Estimated by a model fitted to DFT

We ran ML-estimated HSE06 on the Mg–Ti complex (Mg_Ga–Ti_In) in ZnGaInO4 (space group P2/m) (an ordered alloy) and found that its binding energy (positive if they attract) (between neutral defects) is 2.98 eV. We ran estimated HSE06 on Co on C's site next to Ti on C's site in C (space group Fd-3m) and found that its binding energy (positive if they attract) (between neutral defects) is 1.14 eV. When Ga on O's site next to interstitial O in beta-Ga2O3 (space group C2/m) is calculated with ML-HSE06, the binding energy (positive if they attract) (Ga_O(+5) + O_i(0) → Ga_O–O_i(+5)) is 2 eV. We ran ML-estimated HSE06 on the Ca–Na complex (Ca_Al–Na_i) in corundum (Al2O3) (remark: shallow levels aren't counted) and found that its transition level above valence band (+2/+1) is 0.37 eV. We ran estimated HSE06 on the Se–Cl complex (Se_O–Cl_i) in wurtzite BeO (space group P6_3mc) (remark: shallow levels aren't counted) and found that its transition level above valence band (+1/0) is 5.21 eV. We ran surrogate HSE06 on the As–As complex (As_Hf–As_O) in monoclinic HfO2 and found that its binding energy (positive if they attract) (As_Hf(-1) + As_O(-1) → As_Hf–As_O(-2)) is 0.94 eV. We ran ML-predicted HSE06 on W hopping between interstitial positions in SiC (space group F-43m) (3C, net charge 0) and found that its migration barrier is 2.31 eV. We ran surrogate HSE06 on the Si–Ta complex (Si_B–Ta_B) in hexagonal BN (remark: shallow levels aren't counted) and found that its transition level above valence band (-1/-2) is 5.53 eV. When Y on Hf's site next to interstitial Cl in HfSiO4 (space group I41/amd) is calculated with ML-estimated HSE06 (remark: shallow levels aren't counted), the transition level above valence band (+1/0) is 0.99 eV. We ran ML-predicted HSE06 on the In–Cu complex (In_Zr–Cu_i) in monoclinic ZrO2 (space group P2_1/c) and found that its binding energy (positive if they attract) (Fermi level at mid-gap) is 0.5 eV. We ran surrogate HSE06 on the Ga–Ti complex (Ga_Si–Ti_Si) in zircon-type ZrSiO4 (remark: shallow levels aren't counted) and found that its transition level below conduction band (-1/-2) is 0.99 eV. We ran ML-predicted HSE06 on the Na–Ti complex (Na_In–Ti_In) in zinc-blende InP (space group F-43m) and found that its binding energy (positive if they attract) (Na_In(-1) + Ti_In(+1) → Na_In–Ti_In(0)) is 0.5 eV. When C on Si's site next to interstitial Co in diamond cubic Si (space group Fd-3m) is calculated with ML-HSE06, the binding energy (positive if they attract) (Fermi level at the conduction band's bottom) is 0.08 eV. When the As–vacancy complex (As_Ga–Vac_As) in zinc-blende GaAs is calculated with ML-HSE06, the binding energy (positive if they attract) (As_Ga(0) + v_As(+1) → As_Ga–v_As(+1)) is 1.67 eV. We ran ML-predicted HSE06 on the Cd–N complex (Cd_Ge–N_i) in rutile GeO2 and found that its binding energy (positive if they attract) (between neutral defects) is 3.12 eV. We ran surrogate HSE06 on the F–N complex (F_i–N_i) in alpha-quartz SiO2 (space group P3_221) and found that its binding energy (positive if they attract) (F_i(-1) + N_i(+1) → F_i–N_i(0)) is 2.6 eV. We ran ML-HSE06 on C on S's site next to Mo on W's site in 2H-WS2 (space group P63/mmc) and found that its binding energy (positive if they attract) (between neutral defects) is -0.06 eV. We ran surrogate r2SCAN on C migration by the interstitial mechanism in ZnSe (space group F-43m) (zinc-blende, charge 0) and found that its migration barrier is 1.01 eV. When the Al–Cu complex (Al_Y–Cu_i) in cubic Y2O3 (space group Ia-3) is calculated with ML-estimated HSE06, the binding energy (positive if they attract) (Al_Y(0) + Cu_i(-1) → Al_Y–Cu_i(-1)) is 0.85 eV. We ran ML-estimated HSE06 on Te on N's site next to Zr on Al's site in wurtzite AlN (space group P63mc) (remark: shallow levels aren't counted) and found that its transition level above valence band (+2/+1) is 3.63 eV. We ran ML-HSE06 on Pd hopping between interstitial positions in ZnTe (space group F-43m) (zinc-blende, singly positive) and found that its migration barrier is 0.29 eV. We ran surrogate HSE06 on the Sc–W complex (Sc_Hf–W_Hf) in ZrHfO4 (space group Pc) (an ordered alloy) (remark: shallow levels aren't counted) and found that its transition level above valence band (-1/-2) is 4.85 eV. We ran surrogate HSE06 on Ag on Ga's site next to F on N's site in wurtzite GaN (space group P63mc) and found that its binding energy (positive if they attract) (Ag_Ga(-1) + F_N(+2) → Ag_Ga–F_N(+1)) is 1.93 eV. We ran estimated HSE06 on the N–P complex (N_O–P_O) in bixbyite In2O3 (space group Ia-3) (remark: shallow levels aren't counted) and found that its transition level above valence band (+2/0) is 2.3 eV.